Estimates from a network trained on simulations (not first-principles results)

## Ag2Ti4O9 (C2/m), La on Ag's site
ML-hybrid DFT (HSE06) results
remark: further charges may be stable
(0/+) level relative to the valence band maximum: 2.81 eV